Machine-learning estimates, not calculations

- ZrSiO4 (I41/amd), interstitial beryllium diffusion, zircon-type, charge +2: surrogate r2SCAN rate-limiting migration barrier 0.4 eV
- HfSiO4, 0 state of diffusing As interstitials, zircon-type: surrogate r2SCAN diffusion barrier 0.55 eV
- HfO2 (P21/c), Cr migration by the interstitial mechanism, monoclinic, charge +2: ML-predicted r2SCAN migration energy 2.79 eV
- CdTe (F-43m), Hf_i carrying total charge +4, zinc-blende: ML-HSE06 diffusion barrier 1.53 eV
- TiO2 (I41/amd), Mn interstitial with charge +2, anatase: estimated r2SCAN migration barrier 0.81 eV
- AlAs, diffusing Ge interstitials, q = 0, zinc-blende: surrogate HSE06 energy barrier for diffusion (excluding formation) 1.02 eV
- 3C-SiC, Zr interstitial in charge state 0: ML-estimated r2SCAN long-range migration barrier 1.72 eV
- quartz-type GeO2, B_i carrying total charge +1: ML-predicted r2SCAN diffusion barrier 1.51 eV